* MoW2B4 (112) (Immm): ML-BEEF-vdW, on RPBE's structures adsorption energy of O by BEEF-vdW -0.82 eV
* Cu28Ni3Pd (21-30) (P3): ML-RPBE adsorption energy of H by RPBE -0.29 eV
* TbCo4B (10-12) (P63/mmc): an ML model of the study of adsorption in HSE06 (starting from r2SCAN's structures) adsorption energy of Cl by HSE06 -2.27 eV
* LaCu2SnN (110) (Cmcm): an ML model of the study of adsorption in HSE06+D4 (starting from r2SCAN's structures) adsorption energy of N by HSE06+D4 0.23 eV
* CuNi3 (0001) (P63/mmc): ML-RPBE adsorption energy of C by RPBE 2.29 eV
* TiVC2 (20-25) (R-3m): ML-r²SCAN adsorption energy of H2O by r2SCAN -0.52 eV
* Ce3CuSi3Pt9Rh (P4mm), (100) surface: ML-r²SCAN adsorption energy of CO by r2SCAN -1.89 eV
* Ta4Ga2N (001) (I4/mmm): ML-RPBE adsorption energy of N by RPBE -0.79 eV
* IrCdBi (100) (F-43m): ML-RPBE adsorption energy of O by RPBE 1.14 eV
* MgNi5P (021) (Cmmm): ML-RPBE adsorption energy of CO by RPBE -2.01 eV
* SbSi (011) (Pnma): an ML model of the study of adsorption in HSE06+D4 (starting from r2SCAN's structures) adsorption energy of CO by HSE06+D4 -0.39 eV
* CeCrZrO6 (P42nm), (110) surface: an ML model of the study of adsorption in HSE06 (starting from r2SCAN's structures) adsorption energy of OH by HSE06 1.05 eV
* Ca2Cu2Br (0001) (P63/mmc): an ML model of the study of adsorption in HSE06 (starting from r2SCAN+rVV10's structures) adsorption energy of S by HSE06 -1.83 eV
* Zn3Rh (Fm-3m), (110) surface: ML-RPBE adsorption energy of Cl by RPBE -0.81 eV
* TbNiIrSe2 (001) (P4/nmm): an ML model of the study of adsorption in HSE06+D4 (starting from r2SCAN's structures) adsorption energy of H by HSE06+D4 0.04 eV
* Pt2Ga2Fe (01-11) (P-3m1): ML-RPBE adsorption energy of H by RPBE -0.10 eV
* IrIn (211) (Pm-3m): ML-RPBE adsorption energy of CO by RPBE -1.89 eV
* ZrFe6Sn6 (20-21) (P6/mmm): an ML model of the study of adsorption in HSE06+D4 (starting from r2SCAN's structures) adsorption energy of H by HSE06+D4 -0.84 eV
* ZrPd6Pb (001) (P4/mmm): ML-RPBE adsorption energy of O by RPBE 1.18 eV
* HfV3S6 (11-20) (P6322): an ML model of the study of adsorption in HSE06 (starting from r2SCAN's structures) adsorption energy of N by HSE06 -0.22 eV
* Ca4ZnAg3Pd4Pt (100) (Cmcm): ML-RPBE adsorption energy of N by RPBE 0.86 eV
* Ta3O4N (101) (P21/m): ML-BEEF-vdW, on RPBE's structures adsorption energy of H by BEEF-vdW -0.75 eV
* Re4As6S3 (01-12) (R3m): an ML model of the study of adsorption in HSE06 (starting from r2SCAN's structures) adsorption energy of H by HSE06 -0.44 eV
* IrB (P63/mmc), (11-20) surface: an ML model of the study of adsorption in HSE06+D4 (starting from r2SCAN's structures) adsorption energy of OH by HSE06+D4 -1.01 eV
* Cu3AlO6 (11-20) (P-3m1): ML-RPBE adsorption energy of H by RPBE -2.11 eV
* Na2SnTe3 (100) (Imm2): ML-r²SCAN adsorption energy of CH3 by r2SCAN 1.06 eV
* ThCu6 (210) (Pnma): ML-RPBE adsorption energy of H by RPBE -0.47 eV
* BeHgGe2As2P2 (P21), (001) surface: ML-r²SCAN adsorption energy of O by r2SCAN -0.01 eV
* Co2Ni3Ir5W4 (11-20) (R3m): ML-RPBE adsorption energy of OH by RPBE -0.84 eV
* titanium(III) nitride (10-10) (P63/mmc): an ML model of the study of adsorption in HSE06 (starting from r2SCAN's structures) adsorption energy of N by HSE06 -0.77 eV
* AgAu2AsS4 (102) (I-42m): an ML model of the study of adsorption in HSE06 (starting from r2SCAN's structures) adsorption energy of S by HSE06 0.69 eV
* Mg2PdGeO6 (R3), (20-25) surface: an ML model of the study of adsorption in HSE06 (starting from r2SCAN's structures) adsorption energy of S by HSE06 -0.21 eV